# Values estimated by a neural network for possibly hypothetical materials

- TaSe (P-6m2): ML-r2SCAN percentage of solar radiation absorbed by an opaque slab 47.2 %
- CaTiAu2 (P4/mmm): ML-r2SCAN percentage of solar radiation absorbed by an opaque slab 43.3 %
- TiMg5Zn2 (I4/mmm): ML-r2SCAN percentage of solar radiation absorbed by an opaque slab 33.8 %
- GeTi2O2 (R3m, #160): ML-r2SCAN percentage of solar radiation absorbed by an opaque slab 46.5 %
- BaY11AlAg3 (Fm-3m): ML-r2SCAN percentage of solar radiation absorbed by an opaque slab 42.2 %
- Ta6CN2 (P312, #149): ML-r2SCAN percentage of solar radiation absorbed by an opaque slab 45.2 %
- Ti5AlTe2 (I4/mcm, #140): ML-r2SCAN percentage of solar radiation absorbed by an opaque slab 44.5 %
- P8PdAu4 (R-3m, #166): ML-r2SCAN percentage of solar radiation absorbed by an opaque slab 56.2 %
- SrCaPd2In4 (Cm, #8): ML-r2SCAN percentage of solar radiation absorbed by an opaque slab 39.3 %
- Mg3Co3Sb (R-3m): ML-r2SCAN percentage of solar radiation absorbed by an opaque slab 43.6 %
- Zr18AlV4In9Pt2 (P-62m, #189): ML-r2SCAN percentage of solar radiation absorbed by an opaque slab 44.0 %
- ScNb10Co4Ni4Rh (Cmcm): ML-r2SCAN percentage of solar radiation absorbed by an opaque slab 35.9 %
- VZr3Se6 (C2/m): ML-r2SCAN percentage of solar radiation absorbed by an opaque slab 63.1 %
- Pt3AgSn2 (P21/m): ML-r2SCAN percentage of solar radiation absorbed by an opaque slab 37.5 %
- Hg2CdSe3 (Imm2): ML-r2SCAN+rVV10 percentage of solar radiation absorbed by an opaque slab 70.4 %
- Zr4ZnGaN2 (P-6m2): ML-r2SCAN percentage of solar radiation absorbed by an opaque slab 43.9 %